Estimates, from a fitted model

# ML-estimated formation enthalpy per atom [eV/atom]; ML-estimated Debye temperature [K]; ML-estimated thermal conductivity λ [W/m·K]
SbCr2In20: -0.06 150 13
RbEuF3 (Pm-3m): -3.59 256 2.0
YPd (Pm-3m, cubic): -0.86 250 50
SrCl2O6: -0.87 269 1.7
Sn2Sb2Te5: -0.24 168 0.54
ordered Sr0.5Ba0.5TiP2: -1.20 335 2.1
LaAg3: -0.21 178 22
CsAuCl4 (cesium tetrachloroaurate): -1.09 111 0.69
La2Br: -1.16 176 7.4
YCu3: -0.21 266 30
Se3Rh2: -0.46 302 4.0
TbGdO3: -3.82 400 2.2
GdMo: 0.03 212 15
TaAg8 (I4/mmm, tetragonal): 0.13 203 38
CdSeO4 (cadmium selenate): -1.09 308 3.8
Gd3Mg39Ti2Mo: -0.05 346 11
ordered In0.5Al0.5FeO3: -2.17 562 7.7
SmAl8Zn4: -0.23 428 27
K2HgF4 (P4/mmm, tetragonal): -2.39 211 1.5
HfSn3: -0.32 221 26
Pb0.15Sr0.85O: -2.74 364 1.8
Zn11Ga2: -0.05 323 65
SrSn2F6: -2.96 229 1.0
EuNb2 (Fd-3m, cubic): 0.02 184 12